Output of a DFT surrogate (not simulated directly):

| Compound | Symmetry | Method | Result |
|---|---|---|---|
| AcRh$_2$GeC | Cmcm | ML-DFT-r2SCAN | free-carrier plasma frequency 3.18 eV |
| BaAgGa$_6$ | P4/mmm | ML-DFT-r2SCAN | free-carrier plasma frequency 4.96 eV |
| Ag$_{13}$Ge$_6$Bi$_3$Sb$_3$Te$_{16}$ | P3m1 | ML-r2SCAN+rVV10, from the Fermi surface | average unscreened plasma frequency 1.80 eV |
| Ag$_3$Pt$_2$Pd | P4/mmm | ML-DFT-r2SCAN | free-carrier plasma frequency 6.36 eV |
| La$_2$Ir$_2$Ga | Cmce | ML-DFT-r2SCAN | free-carrier plasma frequency 2.86 eV |
| FeNi$_5$ | F$\bar{4}$3m | ML-DFT-r2SCAN | free-carrier plasma frequency 5.95 eV |
| Mg3TiGaPt4W5 | Fmmm | ML-DFT-r2SCAN | free-carrier plasma frequency 3.42 eV |
| Hf4Sc3Zn3Pb2C4 | R3 | ML-DFT-r2SCAN | free-carrier plasma frequency 2.91 eV |
| KBa$_2$Nb$_3$O$_9$ | P$\bar{3}$m1 | ML-r2SCAN, from the Fermi surface | average unscreened plasma frequency 3.89 eV |
| Hf2KSb3 | P-4m2 | ML-DFT-r2SCAN | free-carrier plasma frequency 3.15 eV |
| Sc2NbFe9 | R-3m | ML-DFT-r2SCAN | free-carrier plasma frequency 3.00 eV |
| Hf$_2$ZnGe | P2$_1$/m | ML-DFT-r2SCAN | free-carrier plasma frequency 4.32 eV |
| Pd$_3$AgBi | P2$_1$/m | ML-DFT-r2SCAN | free-carrier plasma frequency 4.47 eV |
| Y$_2$Ni$_3$RhSn$_4$ | P$\bar{3}$1m | ML-DFT-r2SCAN | free-carrier plasma frequency 4.24 eV |
| PbAcVO$_2$ | I4mm | ML-DFT-r2SCAN | free-carrier plasma frequency 3.05 eV |
| BaYCu$_{10}$ | Pmmm | ML-DFT-r2SCAN | free-carrier plasma frequency 4.71 eV |